# Neural-network predictions for real and hypothetical materials (not calculations)

formula, method, remark, result
P-3m1 SrMg2N2 (0001)/P2_1/c Ca3WO6 (001), ML-r2SCAN+rVV10 with HSE06 band edges, -, conduction band discontinuity ΔEc (positive if higher in SrMg2N2) 1.08 eV
"P212121 BaGeO3(001) on Fm-3m CaF2(110), fit 3", ML-r2SCAN+rVV10 with HSE06 band edges, -, conduction band discontinuity ΔEc (positive if higher in BaGeO3) -1.86 eV
R-3c Fe2O3 (10-11)/P4_2/mnm SnO2 (110), ML-r2SCAN+rVV10 with HSE06 band edges, -, conduction band discontinuity ΔEc (positive if higher in Fe2O3) 1.57 eV
"Fm-3m PbS (100)/P-4m2 InGaAs2 (100) [zincblende (110)], fit 2", ML-r2SCAN+rVV10 with HSE06 band edges, -, conduction band discontinuity ΔEc (positive if higher in PbS) -0.24 eV
Fm-3m Xe (111)/Fm-3m NaF (100), ML-r2SCAN+rVV10 with HSE06 band edges, -, conduction band discontinuity ΔEc (positive if higher in Xe) -1.40 eV
F-43m ZnTe(110) on Fm-3m GeTe(100), ML-r2SCAN+rVV10 with HSE06 band edges, -, conduction band discontinuity ΔEc (positive if higher in ZnTe) 0.98 eV
Fm-3m ZrO2(110) on Fm-3m CaF2(111), ML-r2SCAN+rVV10 with HSE06 band edges, -, conduction band discontinuity ΔEc (positive if higher in ZrO2) -1.43 eV
Cmcm DyCl3(010) on P3121 Te(10-10), ML-r2SCAN+rVV10 with HSE06 band edges, 4f levels left out, conduction band discontinuity ΔEc (positive if higher in DyCl3) 0.59 eV
P-31m CaSb2O6 (11-20)/Pnma LaFeO3 (110), ML-r2SCAN+rVV10 with HSE06 band edges, -, conduction band discontinuity ΔEc (positive if higher in CaSb2O6) -0.41 eV
Fdd2 Au2O3 (010)/Fd-3m MgSc2S4 (110), ML-r2SCAN+rVV10 with HSE06 band edges, -, conduction band discontinuity ΔEc (positive if higher in Au2O3) -0.48 eV
P-3m1 BaMg2As2 (0001)/Fddd SrN6 (011), ML-r2SCAN+rVV10 with HSE06 band edges, -, conduction band discontinuity ΔEc (positive if higher in BaMg2As2) -0.31 eV
R-3m GeSb2Te4 (0001)/P3_221 SiO2 (01-11), ML-r2SCAN+rVV10 with HSE06 band edges, -, conduction band discontinuity ΔEc (positive if higher in GeSb2Te4) -3.46 eV